Estimated by a model fitted to DFT

Task: estimate the ML-HSE06 result for a complex of substitutional Ta on the Si site and N at an interstitial site at nearest-neighbour separation in 4H-SiC (remark: shallow levels aren't counted).
Answer: ε(0/-1) above the valence band maximum 2.92 eV

Q: What does surrogate HSE06 give for the Fe_i-Li_i pair in diamond cubic Si in Fd-3m (remark: shallow levels aren't counted)?
A: The thermodynamic +2/+1 level above the valence band is 0.31 eV.

Task: estimate the estimated HSE06 result for Ca on Y's site next to Sc on Y's site in bixbyite Y2O3 (remark: shallow levels aren't counted).
Answer: transition level for -1/-2 relative to the VBM 5.65 eV

Task: estimate the estimated HSE06 result for an interstitial Fe atom paired with substitutional Te on the O site at nearest-neighbour distance in monoclinic HfO2 (remark: shallow levels aren't counted).
Answer: ε(0/-1) referenced to the valence band edge 5.27 eV